Surrogate-model predictions

tantalum monoboride (001)/platinum diselenide (0001) interface / estimated r²SCAN+rVV10 / work of separation 1.63 J/m²
hafnium dihydride (101)/molybdenum mononitride (11-20) interface / estimated r²SCAN+rVV10 / work of separation 3.54 J/m²